HfO$_2$ (P2$_1$/c), V$_\text{O}$ migration, ion charge: -2, path: the easiest by ML-r²SCAN on a learned potential's paths => diffusion barrier 0.81 eV
GdTiSiO$_4$(VO$_4$) (P3$_1$), Vac$_\text{O}^{0}$, O-rich by ML-HSE06 => formation energy E$_f$ 4.16 eV
amorphous Al$_{24.7}$Si$_{10}$B$_{8.7}$O$_{30}$N$_{26.6}$ by ML-r²SCAN+rVV10 (remark: a learned potential made the glass) => energy of formation from the elements -2.10 eV atom⁻¹
amorphous W-Ni (15 at.% Ni, balance W) by ML-r2SCAN (remark: a learned potential made the glass) => energy of formation from the elements 0.36 eV atom⁻¹
amorphous Si$_{19.9}$Hf$_{10.4}$Mg$_6$La$_{3.6}$O$_{36.7}$N$_{23.5}$ by ML-r²SCAN with HSE06's shift (remark: a learned potential made the glass; this method failed a lab check) => predicted band gap energy by the Tauc method 4.32 eV
amorphous Ni-La-B (13 at.% La and 6 at.% B, balance Ni) by ML-r2SCAN (remark: a learned potential made the glass) => density (d) 8.28 g/cc
CdSe (F$\bar{4}$3m), H$_\text{i}$ by ML-r²SCAN+rVV10 with HSE06 band edges (remark: further charges may be stable) => (+1/0) CTL above the VBM 1.47 eV
RuHf on an amorphous HfSiO$_4$ substrate by ML-r2SCAN (remark: a learned potential made the glass) => work of separation W$_{sep}$ without relaxation 2.40 J/m^2